Machine-learning estimates, not calculations

Crystal & Space group & System & Theory & Remark & Result \\
\hline
Ge (germanium) & - & complex of an interstitial Cu atom and substitutional As & estimated HSE & - & association energy (As_{Ge}^{+} + Cu_{i}^{+} + 2 e⁻ → (As_{Ge}–Cu_{i})^{0}, isolated defects minus complex) 0.1 eV \\
monoclinic HfO2 & P21/c & Te on O's site next to interstitial H & ML-estimated HSE & shallow levels aren't counted & (+/-) charge transition level above the VBM 4.03 eV \\